Surrogate-model predictions (not calculations)

With ML-r2SCAN meta-GGA, we obtain for amorphous SiO2/HfO2 with an oxide layer of 75% Bi and 25% Ca (remark: a learned potential made the glass; this method failed a lab check; the HfO2 is largely crystalline) a V$_{th}$ shift of -0.807 V.

With ML-r2SCAN meta-GGA, we obtain for the a-SiO$_2$/a-HfO$_2$ interface with P–Na oxide interlayer (cation ratio 75:25) (remark: a learned potential made the glass; this method failed a lab check; the HfO2 is largely crystalline) a V$_{th}$ shift of -0.829 V.

With ML-r2SCAN meta-GGA, we obtain for the a-SiO$_2$/a-HfO$_2$ interface with Be–Ge oxide interlayer (cation ratio 75:25) (remark: a learned potential made the glass; this method failed a lab check; the HfO2 is largely crystalline) a V$_{th}$ shift of 0.133 V.

Calculations on the a-SiO$_2$/a-HfO$_2$ interface with Ga–Nd oxide interlayer (cation ratio 75:25) with ML-r2SCAN meta-GGA (remark: a learned potential made the glass; this method failed a lab check; the HfO2 is largely crystalline) yield a V$_{th}$ shift of -0.122 V.

With ML-r2SCAN meta-GGA, we obtain for amorphous SiO2/HfO2 with an oxide layer of 50% Ga and 50% Ti (remark: a learned potential made the glass; this method failed a lab check; the HfO2 is largely crystalline) a V$_{th}$ shift of 0.046 V.

Calculations on the a-SiO$_2$/a-HfO$_2$ interface with Ag–P oxide interlayer (cation ratio 75:25) with ML-r2SCAN meta-GGA (remark: a learned potential made the glass; this method failed a lab check; the HfO2 is largely crystalline) yield a V$_{th}$ shift of -0.903 V.

Calculations on amorphous SiO2/HfO2 with an oxide layer of 75% Th and 25% Be with ML-r2SCAN meta-GGA (remark: a learned potential made the glass; this method failed a lab check; the HfO2 is largely crystalline) yield a V$_{th}$ shift of -0.318 V.

With ML-r2SCAN meta-GGA, we obtain for the a-SiO$_2$/a-HfO$_2$ interface with Te–Dy oxide interlayer (cation ratio 75:25) (remark: a learned potential made the glass; this method failed a lab check; the HfO2 is largely crystalline) a V$_{th}$ shift of -0.692 V.

Calculations on the a-SiO$_2$/a-HfO$_2$ interface with Po–Th oxide interlayer (cation ratio 50:50) with ML-r2SCAN meta-GGA (remark: a learned potential made the glass; this method failed a lab check; the HfO2 is largely crystalline) yield a V$_{th}$ shift of -0.785 V.

Calculations on amorphous SiO2/HfO2 with an oxide layer of 75% Ge and 25% Li with ML-r2SCAN meta-GGA (remark: a learned potential made the glass; this method failed a lab check; the HfO2 is largely crystalline) yield a V$_{th}$ shift of -0.387 V.

Calculations on the a-SiO$_2$/a-HfO$_2$ interface with Tc–B oxide interlayer (cation ratio 75:25) with ML-r2SCAN meta-GGA (remark: a learned potential made the glass; this method failed a lab check; the HfO2 is largely crystalline) yield a V$_{th}$ shift of -0.219 V.

With ML-r2SCAN meta-GGA, we obtain for the a-SiO$_2$/a-HfO$_2$ interface with Y–In oxide interlayer (cation ratio 75:25) (remark: a learned potential made the glass; this method failed a lab check; the HfO2 is largely crystalline) a V$_{th}$ shift of -0.330 V.

Calculations on amorphous SiO2/HfO2 with an oxide layer of Tm, at 3.6×10¹⁴ cations/cm² with ML-r2SCAN meta-GGA (remark: a learned potential made the glass; this method failed a lab check; the HfO2 is largely crystalline) yield a V$_{th}$ shift of -0.244 V.

Calculations on the a-SiO$_2$/a-HfO$_2$ interface with Dy–Eu oxide interlayer (cation ratio 75:25) with ML-r2SCAN meta-GGA (remark: a learned potential made the glass; this method failed a lab check; the HfO2 is largely crystalline) yield a V$_{th}$ shift of -0.406 V.

With ML-r2SCAN meta-GGA, we obtain for the a-SiO$_2$/a-HfO$_2$ interface with Ti–Yb oxide interlayer (cation ratio 75:25) (remark: a learned potential made the glass; this method failed a lab check; the HfO2 is largely crystalline) a V$_{th}$ shift of -0.066 V.

Calculations on the a-SiO$_2$/a-HfO$_2$ interface with W–Pr oxide interlayer (cation ratio 50:50) with ML-r2SCAN meta-GGA (remark: a learned potential made the glass; this method failed a lab check; the HfO2 is largely crystalline) yield a V$_{th}$ shift of -0.375 V.

Calculations on the a-SiO$_2$/a-HfO$_2$ interface with Te–Nb oxide interlayer (cation ratio 75:25) with ML-r2SCAN meta-GGA (remark: a learned potential made the glass; this method failed a lab check; the HfO2 is largely crystalline) yield a V$_{th}$ shift of -0.803 V.

With ML-r2SCAN meta-GGA, we obtain for the a-SiO$_2$/a-HfO$_2$ interface with Pm–Zr oxide interlayer (cation ratio 50:50, total cation dose 3.6×10¹⁴ cm⁻²) (remark: a learned potential made the glass; this method failed a lab check; the HfO2 is largely crystalline) a V$_{th}$ shift of -0.329 V.

Calculations on the a-SiO$_2$/a-HfO$_2$ interface with Ta–Ag oxide interlayer (cation ratio 75:25) with ML-r2SCAN meta-GGA (remark: a learned potential made the glass; this method failed a lab check; the HfO2 is largely crystalline) yield a V$_{th}$ shift of -0.496 V.

With ML-r2SCAN meta-GGA, we obtain for the a-SiO$_2$/a-HfO$_2$ interface with Ba–Ge oxide interlayer (cation ratio 75:25) (remark: a learned potential made the glass; this method failed a lab check; the HfO2 is largely crystalline) a V$_{th}$ shift of -1.127 V.

Calculations on amorphous SiO2/HfO2 with an oxide layer of 50% Dy and 50% Li with ML-r2SCAN meta-GGA (remark: a learned potential made the glass; this method failed a lab check; the HfO2 is largely crystalline) yield a V$_{th}$ shift of -0.677 V.

Calculations on the a-SiO$_2$/a-HfO$_2$ interface with Na–Y oxide interlayer (cation ratio 75:25) with ML-r2SCAN meta-GGA (remark: a learned potential made the glass; this method failed a lab check; the HfO2 is largely crystalline) yield a V$_{th}$ shift of -1.359 V.

Calculations on the a-SiO$_2$/a-HfO$_2$ interface with Bi–W oxide interlayer (cation ratio 50:50) with ML-r2SCAN meta-GGA (remark: a learned potential made the glass; this method failed a lab check; the HfO2 is largely crystalline) yield a V$_{th}$ shift of -0.485 V.

With ML-r2SCAN meta-GGA, we obtain for the a-SiO$_2$/a-HfO$_2$ interface with Nb–Th oxide interlayer (cation ratio 50:50) (remark: a learned potential made the glass; this method failed a lab check; the HfO2 is largely crystalline) a V$_{th}$ shift of -0.220 V.

With ML-r2SCAN meta-GGA, we obtain for the a-SiO$_2$/a-HfO$_2$ interface with Mo–In oxide interlayer (cation ratio 75:25) (remark: a learned potential made the glass; this method failed a lab check; the HfO2 is largely crystalline) a V$_{th}$ shift of -0.233 V.

Calculations on the a-SiO$_2$/a-HfO$_2$ interface with Be–Ga oxide interlayer (cation ratio 50:50) with ML-r2SCAN meta-GGA (remark: a learned potential made the glass; this method failed a lab check; the HfO2 is largely crystalline) yield a V$_{th}$ shift of 0.127 V.

With ML-r2SCAN meta-GGA, we obtain for the a-SiO$_2$/a-HfO$_2$ interface with Yb–Nd oxide interlayer (cation ratio 75:25) (remark: a learned potential made the glass; this method failed a lab check; the HfO2 is largely crystalline) a V$_{th}$ shift of -0.349 V.

With ML-r2SCAN meta-GGA, we obtain for the a-SiO$_2$/a-HfO$_2$ interface with La–Pm oxide interlayer (cation ratio 75:25) (remark: a learned potential made the glass; this method failed a lab check; the HfO2 is largely crystalline) a V$_{th}$ shift of -0.626 V.

With ML-r2SCAN meta-GGA, we obtain for the a-SiO$_2$/a-HfO$_2$ interface with Ce–Tc oxide interlayer (cation ratio 75:25) (remark: a learned potential made the glass; this method failed a lab check; the HfO2 is largely crystalline) a V$_{th}$ shift of -0.452 V.

With ML-r2SCAN meta-GGA, we obtain for the a-SiO$_2$/a-HfO$_2$ interface with Cs–In oxide interlayer (cation ratio 75:25) (remark: a learned potential made the glass; this method failed a lab check; the HfO2 is largely crystalline) a V$_{th}$ shift of -1.819 V.

With ML-r2SCAN meta-GGA, we obtain for the a-SiO$_2$/a-HfO$_2$ interface with Bi–Ga oxide interlayer (cation ratio 75:25) (remark: a learned potential made the glass; this method failed a lab check; the HfO2 is largely crystalline) a V$_{th}$ shift of -0.571 V.

Calculations on amorphous SiO2/HfO2 with an oxide layer of 50% Ga and 50% Tm with ML-r2SCAN meta-GGA (remark: a learned potential made the glass; this method failed a lab check; the HfO2 is largely crystalline) yield a V$_{th}$ shift of -0.078 V.